Estimates, from a fitted model

# ML-estimated index n; ML-estimated bulk modulus [GPa]; ML-estimated characteristic Debye temperature [kelvin]; ML-estimated room-temperature thermal conductivity [W/(m K)]
Fe0.04Ga0.96PO4: 1.60 41 410 3.78
dibarium germanate: 1.84 74 310 2.17
Zn0.986Sn0.5663Te0.1887Sb0.259: 4.38 48 200 7.0